Machine-learning estimates, not calculations

wurtzite BeO (P63mc), Ga on O's site next to interstitial K by ML-estimated HSE (remark: shallow levels aren't counted) → (4+/6+) charge transition level above the VBM 0.45 eV
baddeleyite (ZrO2), defect pair of an As-for-O substitution and a H interstitial defect by surrogate HSE (remark: shallow levels aren't counted) → (4+/6+) charge transition level above the VBM 1.65 eV
cubic Y2O3 (Ia-3), Ca on Y's site next to La on Y's site by estimated HSE (remark: shallow levels aren't counted) → (0/+) charge transition level above the VBM 0.54 eV
α-quartz SiO2 (P3221), F on O's site next to interstitial Na by estimated HSE (remark: shallow levels aren't counted) → (2-/0) charge transition level above the VBM 7.59 eV
4H-SiC (P63mc, no. 186), defect pair of an As-for-C substitution and a vacancy on the C sublattice by ML-HSE (remark: shallow levels aren't counted) → (-/0) charge transition level above the VBM 2.29 eV
β-Si3N4, defect pair of an O-for-N substitution and a Cr interstitial defect by surrogate HSE (remark: shallow levels aren't counted) → (2-/-) charge transition level above the VBM 4.75 eV
Si-I, defect pair of a N interstitial defect and a Ni interstitial defect by ML-predicted HSE (remark: shallow levels aren't counted) → (-/0) charge transition level above the VBM 0.76 eV
A-type La2O3, defect pair of a Ga-for-La substitution and a N-for-O substitution by ML-estimated HSE (remark: shallow levels aren't counted) → (3-/-) charge transition level above the VBM 4.52 eV
rutile (TiO2), defect pair of a Be interstitial defect and a Fe interstitial defect by ML-HSE (remark: shallow levels aren't counted) → (3+/4+) charge transition level above the VBM 1.96 eV
diamond (C), defect pair of a Ga substitutional and an O substitutional by ML-estimated HSE (remark: shallow levels aren't counted) → (0/+) charge transition level above the VBM 1.22 eV
HfZrO4 (Pc), P on O's site next to interstitial Na, an ordered alloy by ML-estimated HSE (remark: shallow levels aren't counted) → (4+/6+) charge transition level above the VBM 1.96 eV
B1 MgO, defect pair of a Sn-for-Mg substitution and a Zr-for-Mg substitution by ML-estimated HSE (remark: shallow levels aren't counted) → (0/+) charge transition level above the VBM 5.4 eV
monoclinic Ga2O3, defect pair of a Li-for-Ga substitution and a Si-for-O substitution by ML-HSE (remark: shallow levels aren't counted) → (0/2+) charge transition level above the VBM 3.22 eV
rutile SnO2, defect pair of a Ca-for-Sn substitution and a Fe-for-Sn substitution by ML-estimated HSE (remark: shallow levels aren't counted) → (0/+) charge transition level above the VBM 0.54 eV
h-BN, defect pair of an Al-for-B substitution and a S-for-N substitution by estimated HSE (remark: shallow levels aren't counted) → (-/0) charge transition level above the VBM 3.84 eV
alpha-CaF2, defect pair of a Mg-for-Ca substitution and an O-for-F substitution by ML-estimated HSE (remark: shallow levels aren't counted) → (+/2+) charge transition level above the VBM 0.98 eV
polar orthorhombic HfO2 (Pca21, no. 29), defect pair of a Fe-for-Hf substitution and a Ti-for-Hf substitution by ML-HSE (remark: shallow levels aren't counted) → (+/2+) charge transition level above the VBM 0.42 eV
InGaZnO4 (P2/m), Re on In's site next to interstitial Co, an ordered alloy by ML-estimated HSE (remark: shallow levels aren't counted) → (5+/6+) charge transition level above the VBM 0.68 eV
alpha-Al2O3, defect pair of a Ga-for-Al substitution and a La-for-Al substitution by estimated HSE (remark: shallow levels aren't counted) → (+/2+) charge transition level above the VBM 0.35 eV
2H-WSe2, defect pair of a Mo-for-W substitution and a Ni-for-W substitution by ML-predicted HSE (remark: shallow levels aren't counted) → (-/0) charge transition level above the VBM 0.58 eV
wurtzite GaN, defect pair of a F-for-N substitution and a Be interstitial defect by ML-HSE (remark: shallow levels aren't counted) → (2+/4+) charge transition level above the VBM 1.43 eV
HfSiO4 (I41/amd), Al on Si's site next to As on Hf's site by surrogate HSE (remark: shallow levels aren't counted) → (4-/2-) charge transition level above the VBM 6.21 eV
rhombohedral LaAlO3, defect pair of a B-for-La substitution and a H interstitial defect by ML-HSE (remark: shallow levels aren't counted) → (2+/3+) charge transition level above the VBM 0.18 eV
CuAu-I ordered InGaAs2 (P-4m2), Ca on In's site next to a vacancy of In, an ordered alloy by estimated HSE (remark: shallow levels aren't counted) → (-/0) charge transition level above the VBM 0.37 eV
zinc-blende InP (F-43m, no. 216), defect pair of a vacancy on the P sublattice and a Na interstitial defect by ML-predicted HSE (remark: shallow levels aren't counted) → (0/2+) charge transition level above the VBM 0.8 eV
zinc-blende GaAs (F-43m), Mo on Ga's site next to interstitial Cu by ML-estimated HSE (remark: shallow levels aren't counted) → (0/+) charge transition level above the VBM 0.77 eV
cubic In2O3, defect pair of an As-for-In substitution and a K-for-In substitution by ML-estimated HSE (remark: shallow levels aren't counted) → (0/+) charge transition level above the VBM 0.57 eV
zircon (ZrSiO4), defect pair of a Ga-for-O substitution and a vacancy on the Zr sublattice by surrogate HSE (remark: shallow levels aren't counted) → (-/+) charge transition level above the VBM 2.95 eV
molybdenite (MoS2) (P63/mmc, no. 194), defect pair of a Ca-for-Mo substitution and a Ti-for-Mo substitution by estimated HSE (remark: shallow levels aren't counted) → (2-/-) charge transition level above the VBM 0.7 eV
zinc-blende ZnSe (F-43m), B on Zn's site next to La on Zn's site by estimated HSE (remark: shallow levels aren't counted) → (0/2+) charge transition level above the VBM 2.03 eV
2H-AlN, defect pair of an In-for-Al substitution and a S-for-N substitution by ML-HSE (remark: shallow levels aren't counted) → (-/0) charge transition level above the VBM 5.5 eV